{"formula": "F impurity in Ag at T = 800 K", "xc": "ML-DFT (r2SCAN)", "ΔG_seg at grain boundaries [eV]": -0.59}
{"formula": "Au impurity in Cu at T = 500 K", "xc": "ML-DFT (r2SCAN)", "ΔG_seg at grain boundaries [eV]": -0.33}